Machine-learning estimates for real and hypothetical materials (not first-principles results):

formula & symmetry & method & interband ε2 (1.25 eV) \\
\hline
Nb$_{3}$SnMg$_{4}$N$_{8}$ & #166 & ML-r2SCAN & 0.72 \\
AgGa$_{3}$InAl$_{3}$Mg & #85 & ML-r2SCAN & 63 \\
ZnMoSc$_{2}$ & #12 & ML-r2SCAN & 28.4 \\
PtCaBa$_{2}$ & #65 & ML-r2SCAN+rVV10 & 19.1 \\